Estimates, from a fitted model

# ML-estimated melting point [kelvin]
Co2SrO4 | 1757
Ta0.96Mo0.04C0.994 | 3931